Task: estimate the ML-r²SCAN result for the Sm–Nb antisite pair in SmNb4S8 in No. 216 (charge: 0).
Answer: site-exchange energy for two neighboring atoms 2.68 eV

Task: estimate the ML-r²SCAN result for the Na–Au antisite pair in Na3Au in No. 221 (charge: 0).
Answer: site-exchange energy for two neighboring atoms 0.53 eV